Estimates, from a fitted model

For each compound: ML-estimated formation energy [eV per atom]; ML-estimated Debye temperature Θ_D [K]; ML-estimated thermal conductivity [W/m·K]; ML-estimated maximum zone-centre phonon frequency [cm⁻¹]
CuZnGa2, -0.13 320 71 239
Na2BaO2, -2.07 380 3.49 345
dinickel germanide, -0.31 340 22.0 288
Fe3(AsO4)2, -1.55 410 3.32 898
GdAu12, -0.17 150 53 160
Ge2Sb0.02Bi1.98Te5, -0.24 170 0.62 166
Lu0.9Y0.1H1.9, -0.74 370 43.1 1225
ErPbIO2, -2.33 180 1.27 543
YPd6As3Ir2, -0.56 230 9.3 255
Ti3Si, -0.52 440 11.6 362
AgCs2I6Sc, -1.40 120 0.365 195
MnTiO4, -2.54 640 5.8 778
Tl4SnI6, -0.60 100 0.277 95.9
Sm0.4Er1.6SO2, -3.65 370 5.6 495
EuCoS3, -1.28 300 2.44 362
GaBW, -0.22 470 25.2 658
Cl2ITl, -0.68 110 0.52 255
NaTaBr6, -1.25 110 0.65 250
beryllium arsenide, -0.28 500 16.2 602
KScS2O8, -2.29 380 3.01 1239
boron selenide, -0.23 200 8.7 903
beryllium selenate, -1.54 400 10.7 983
scandium dioxide, -3.31 680 11.3 855
lithium chlorate, -0.78 350 1.71 997
HoTa2N6, -1.04 480 8.4 951
La2S4O11 (space group C2/c), -2.23 300 2.12 1119
Na6BiTaBe3F20, -3.16 300 1.26 792
NiSPdSe4, -0.29 250 3.46 354
NaTl(TeO4)2, -1.17 340 3.84 792
In3Ta, 0.03 260 7.4 176
Ta3As5, -0.54 380 7.5 282
WAl2Te6 (space group C2/m), -0.31 150 1.89 366